At the ML-r2SCAN meta-GGA level, strontium iodate (P-1) shows a shear modulus of 21 GPa.
According to ML-r2SCAN meta-GGA, Tl2CdTe2 (Ibam) has a shear modulus of 7 GPa.
According to ML-r2SCAN+rVV10, BaCa2Zr6Sc3N12 (I4/mmm) has a shear modulus of 130 GPa.
At the ML-r2SCAN meta-GGA level, Sc4Zr5W2C8 (C2/m) shows a shear modulus of 105 GPa.
At the ML-r2SCAN meta-GGA level, Y4LiMg3 (Pmmm) shows a shear modulus of 23 GPa.
At the ML-r2SCAN meta-GGA level, PbSn3Se6 (P21/m) shows a shear modulus of 12 GPa.
At the ML-r2SCAN+U level, AlCr6Rh3O24 (R3) shows a shear modulus of 31 GPa.
According to ML-r2SCAN meta-GGA, Co2IrPt2 (R-3m) has a shear modulus of 112 GPa.
At the ML-r2SCAN meta-GGA level, Re15Te2C3N4 (P-6m2) shows a shear modulus of 157 GPa.
At the ML-r2SCAN meta-GGA level, Li7AlNb2O10 (P1) shows a shear modulus of 66 GPa.
According to ML-r2SCAN meta-GGA, Fe2CoIrPd6 (Im-3) has a shear modulus of 70 GPa.
According to ML-r2SCAN meta-GGA, La5V3SnSbPb3 (P63/mcm) has a shear modulus of 35 GPa.
According to ML-r2SCAN meta-GGA, MgSc9In7Pt5 (C222) has a shear modulus of 47 GPa.
According to ML-r2SCAN meta-GGA, Sc5Tl2B8 (R-3m) has a shear modulus of 98 GPa.
At the ML-r2SCAN meta-GGA level, Sr3Cu4Si4 (Immm) shows a shear modulus of 40 GPa.
At the ML-r2SCAN meta-GGA level, Ag4InP10 (P4/mmm) shows a shear modulus of 31 GPa.